Estimated by a model fitted to DFT

Within ML-estimated r²SCAN+rVV10, the cubic LiI(111)/trigonal SrMg2Sb2(10-11) interface is found to have a work per unit area to separate the interface into two free surfaces of 0.4 J m⁻². P63/mmc LiO(0001) on Pm-3m TlBr(110) was studied in ML-estimated r²SCAN+rVV10, where its work per unit area to separate the interface into two free surfaces equals 0.8 J m⁻². the tetragonal MgGeAs2(001)/hexagonal YCuO2(11-20) interface was studied in ML-estimated r²SCAN+rVV10, where its work per unit area to separate the interface into two free surfaces equals 1.6 J m⁻². Within ML-estimated r²SCAN+rVV10, Fm-3m NiO(100) on Fm-3m BaSe(100) is found to have a work per unit area to separate the interface into two free surfaces of 0.6 J m⁻².